Calculated results with some random noise added

According to approximate HSE06, substitutional Ca on the Ga site and the Mg-on-Ga substitution on neighbouring sites in β-Ga2O3 (remark: the host may rearrange around Ca_Ga–Mg_Ga(+1)) has a transition level for +1/0 relative to the VBM of 0.49 eV.
According to approximate HSE06, Li in place of one Zn atom next to a missing Zn atom in B4 ZnO has a CBM-referenced depth of ε(-1/-2) of 1.19 eV.
According to approximate HSE06, an interstitial N atom with Si occupying one Ga site as its nearest neighbour in wurtzite GaN in P63mc has a binding energy for E_F pinned at the conduction band's bottom of 1.42 eV.
At the approximate HSE06 level, the V_O defect as a nearest neighbour of Al on the Ge sublattice in quartz-type GeO2 (remark: a lower state of Al_Ge–v_O(+2) may be missing) shows a location of ε(+2/+1) above the valence band edge of 0.76 eV.
At the approximate HSE06 level, the nearest-neighbour configuration of a vacancy left by a missing N atom and the O_N substitutional defect in BN in F-43m (remark: O_N–v_N can rearrange into a lower defect; v_N can rearrange into a lower defect) shows a binding energy evaluated at the valence band's top of -1.84 eV.
According to approximate HSE06, Ge on Si's site next to Ge on Si's site in 4H-SiC has a binding energy at E_F = mid-gap of 0.25 eV.
At the approximate HSE06 level, N at a site normally held by O and the Y_Hf substitutional defect on neighbouring sites in HfZrO4 in Pc (an ordered alloy) (remark: N_O–Y_Hf(+1) is lower with its parts further apart) shows an energy of the +1/0 transition above the valence band top of 1.85 eV.
At the approximate HSE06 level, the Ge_Si-Si_i pair in Si-I shows a binding energy (Fermi level at the valence band's top) of -0.19 eV.
At the approximate HSE06 level, Sn substituting for Ge next to a missing Ge atom in SiGe, ordered as zinc blende (the real alloy is random) (remark: Sn_Ge–v_Ge(-1) can rearrange into a lower defect; Sn_Ge(0) can rearrange into a lower defect; v_Ge(-1) can rearrange into a lower defect) shows a complex binding energy for total charge -1 of 0.09 eV.
At the approximate HSE06 level, the +3 state of La_int in GaAs in F-43m (zinc-blende) shows a migration barrier (in all three dimensions) of 1.2 eV.
At the approximate HSE06 level, W on In's site next to a vacancy of In in InGaZnO4 in P2/m (an ordered alloy) (remark: W_In(+3) may not be converged) shows a binding energy (positive if they attract) (W_In(+3) + v_In(-3) → W_In–v_In(0)) of 3.68 eV.
At the approximate HSE06 level, C at a site normally held by S as a nearest neighbour of the C_S substitutional defect in bulk 2H-MoS2 shows a pair binding energy at total charge -1 of 0.61 eV.